All results below come from a machine-learned surrogate that estimates what the named method would give; none is a calculation or measurement. Some random noise has been added.

For a system consisting of F substituting for N directly beside the W_i defect in bulk hexagonal BN (remark: all defects neutral), the ML-estimated HSE06 binding energy is about 3.6 eV.
Going by ML-estimated HSE06, the neutral complex binding energy for the Ni interstitial next to Li at an interstitial site in C (Fd-3m) should be about 2.8 eV.
Using ML-estimated HSE06, we find that the defect-pair binding energy (all species neutral, positive for attraction) for one Mo atom in an interstitial position in the first coordination shell of one Sb atom in place of a host Ti atom in TiO2 (P42/mnm) is -0.1 eV.
For an interstitial Ni atom in the first coordination shell of P on the S sublattice in bulk 2H-WS2, the complex binding energy (sum of the two neutral formation energies minus that of the neutral pair) expected from ML-estimated HSE06 is about 1.7 eV.
The ML-estimated HSE06 result for the binding energy (drop in energy from two distant neutral defects to one neutral pair) of an extra Hf atom between lattice sites with the Re-on-Be substitution as its nearest neighbour in wurtzite BeO is 1.48 eV.
Property: neutral complex binding energy; system: the V_O defect and substitutional Ru on the Ti site on neighbouring sites in TiO2 (P42/mnm); ML-estimated HSE06 value: 2.2 eV.
Our ML-estimated HSE06 estimate of the defect binding energy (pair and separate parts all uncharged, positive means bound) for a complex of a single Au interstitial and the Au-on-Y substitution at nearest-neighbour separation in Y2O3 is 3.1 eV.
For the Cr-on-Hf substitution and N substituting for O on neighbouring sites in polar orthorhombic HfO2, the pair dissociation energy (energy needed to split the neutral pair into isolated neutral defects) expected from ML-estimated HSE06 is 1.9 eV.
Method: ML-estimated HSE06; property: pairwise binding energy; structure: the Re_Zn substitutional defect and the Al_Zn substitutional defect side by side in zinc-blende ZnS (remark: all defects neutral); value: about 0.5 eV.
If ML-estimated HSE06 is used for monolayer WSe2 with the Li-on-W substitution sitting right next to a single P atom replacing W, the resulting pair binding energy (energy of the isolated neutral defects minus that of the neutral pair) is 0.9 eV.
Turning to one O atom in place of a host As atom and an interstitial Al atom in adjacent positions in the GaAs (F-43m) lattice, the ML-estimated HSE06 binding energy (separated minus paired, all defects neutral) amounts to 2.4 eV.
In this work, the defect binding energy (pair and separate parts all uncharged, positive means bound) for the nearest-neighbour configuration of Se substituting for O and the Sb-on-O substitution in rock-salt MgO at the ML-estimated HSE06 level is 0.4 eV.
